ML estimates for real and hypothetical materials (not calculations)

formula	symmetry	system	method	result
LaGaO₃(010) slab	Pnma	-	an ML model of the study of adsorption in HSE06+D4 (starting from r²SCAN's structures)	adsorption energy E_ads of OH calculated using HSE06 with the D4 dispersion correction 1.07 eV
CaAuGa₃(103) slab	I4mm	-	ML-r²SCAN	adsorption energy E_ads of O at the r2SCAN level -1.15 eV
Ca₄Cu₃Ge(132) slab	Pmm2	-	ML-RPBE	E_ads(H) from RPBE -0.52 eV
Ti₂NiPt₂CuAl₂(10-10) slab	P-31m	-	ML-BEEF-vdW, on RPBE's structures	OOH adsorption energy (BEEF-vdW) 2.08 eV
Sc₂ZrFe(12-32) slab	R-3	-	ML-RPBE	adsorption energy of CH₃ calculated with the RPBE functional -0.03 eV
VFe₂Co(111) slab	P4/mmm	-	ML-RPBE	E_ads(O) from RPBE -1.39 eV
AgBiO₂(100) slab	Fd-3m	-	ML-RPBE	E_ads(H) from RPBE 0.12 eV
SrMn3O7	P-1	(001) surface	ML-r²SCAN	adsorption energy E_ads of F at the r2SCAN level 0.09 eV